ML estimates for materials that may not exist.

[ML-r²SCAN] RbNaCoNiH6 (I4/mmm): net moment = 0.001 μB/atom
[ML-r²SCAN] yttrium tantalum tungsten oxide Y36TaW5O72 (P-1, No. 2): net moment = 0.006 μB/atom